Neural-network predictions for known or invented materials

InTm2La3S9 (Pnma) | ML-HSE06 hybrid DFT | ε_s: 20
MoCuScSrS5 (C2/m) | ML-r2SCAN and r2SCAN+rVV10 | ε_s: 21